CaAu2F8 (Pnnm, No. 58) / ML-hybrid DFT (HSE06) / electronic part of the relative permittivity (εel) 2.36